Machine-learning estimates, not calculations

* P63/mmc ZrNi3(10-10) on I41/amd Sn(100): estimated r²SCAN+rVV10 work of separation 2.89 J/m²
* NiSi2 (110)/V2GaC (0001) stack: estimated r²SCAN+rVV10 work of separation 4.45 J/m²